ML-DFT-r2SCAN predicts that YMg2Ge in #123 has an estimated E_gap of 0.00 eV.
ML-r²SCAN+rVV10 gives BaCuYSe3 in #2 a shear modulus of elasticity of 27.9 GPa.
ML-DFT-HSE06 gives Ba15Na7Sc2In7O32 in P1 an electronic part of the relative permittivity (εel) of 3.60.
ML-DFT-r2SCAN gives NaLiCe2O5 in I4/mcm an estimated E_gap of 2.01 eV.
ML-DFT-r2SCAN predicts that CaThGeO5 in #15 has an electron effective mass m* of 0.50 m_e.
ML-r²SCAN+rVV10 gives I-42d CdSnAs2(100) on P212121 BaSiO3(001) (remark: this method failed a lab check) a work of separation W_sep of 0.50 J/m2.
ML-DD-RSH-CAM gives a Zr-for-Ta substitution in TaF5 in #87 (remark: further charges may be stable) a (+/0) defect level above the top of the valence band of 3.07 eV.
ML-r²SCAN+rVV10 predicts that Fm-3m KI(100) on Pmc21 AlGaN2(010) [wurtzite (10-10)] (remark: this method failed a lab check) has a work of separation W_sep of 0.51 J/m2.